Surrogate-model predictions

According to ML-HSE06, Sc on Hf's site next to Si on Hf's site in monoclinic HfO2 (remark: shallow levels aren't counted) has a ε(+1/0) above the valence band maximum of 0.5 eV.